{"compound": "AuSbO₄", "space_group": "No. 10", "system": "oxygen vacancy hopping, ion charge: -2, path: the easiest", "method": "ML-HSE06 on a learned potential's paths", "migration energy ΔEm [eV]": 1.38}
{"compound": "Sr3SiO", "space_group": "Pnma", "system": "Sr migration by the vacancy mechanism, charge: 2, path: the easiest", "method": "ML-HSE06 on a learned potential's paths", "migration energy ΔEm [eV]": 0.51}
{"compound": "Si₂O₃F₂", "space_group": "No. 166", "system": "interstitial fluorine (Fᵢ) diffusion, ion charge: -1, path: the easiest", "method": "ML-r2SCAN on a learned potential's paths", "migration energy ΔEm [eV]": 0.52}
{"compound": "ordered AlSb₀.₅As₀.₅", "space_group": "No. 115", "system": "aluminum vacancy hopping, ion charge: 3, path: the easiest", "method": "ML-r2SCAN+rVV10 on a learned potential's paths", "migration energy ΔEm [eV]": 1.36}
{"compound": "CaFe2O4-type SrSc₂O₄", "system": "oxygen vacancy hopping, ion charge: -2, path: the easiest", "method": "ML-r2SCAN on a learned potential's paths", "migration energy ΔEm [eV]": 0.74}
{"compound": "CaS", "space_group": "No. 225", "system": "interstitial calcium (Caᵢ) diffusion, ion charge: 2, path: the easiest", "method": "ML-HSE06 on a learned potential's paths", "migration energy ΔEm [eV]": 0.97}
{"compound": "La₃ScO₆", "space_group": "No. 148", "system": "interstitial oxygen (Oᵢ) diffusion, ion charge: -2, path: the easiest", "method": "ML-HSE06 on a learned potential's paths", "migration energy ΔEm [eV]": 1.19}
{"compound": "Ba₆LiSiRuO₁₁", "space_group": "No. 14", "system": "interstitial barium (Baᵢ) diffusion, ion charge: -1, path: the easiest", "method": "ML-HSE06 on a learned potential's paths", "migration energy ΔEm [eV]": 0.44}
{"compound": "CaNi₂Fe(AsO₄)₃", "space_group": "No. 74", "system": "interstitial calcium (Caᵢ) diffusion, ion charge: 2, path: the easiest", "method": "ML-r2SCAN+U on a learned potential's paths", "migration energy ΔEm [eV]": 0.30}
{"compound": "PbGeO₃", "space_group": "No. 99", "system": "lead vacancy hopping, ion charge: 2, path: the easiest", "method": "ML-r2SCAN on a learned potential's paths", "migration energy ΔEm [eV]": 2.58}
{"compound": "Y₂MgS₄", "space_group": "No. 227", "system": "interstitial magnesium (Mgᵢ) diffusion, ion charge: 2, path: the easiest", "method": "ML-HSE06 on a learned potential's paths", "migration energy ΔEm [eV]": 0.88}
{"compound": "KNa₂H₂Pb₂F₁₂", "space_group": "No. 6", "system": "lead vacancy hopping, ion charge: 2, path: the easiest", "method": "ML-HSE06 on a learned potential's paths", "migration energy ΔEm [eV]": 1.51}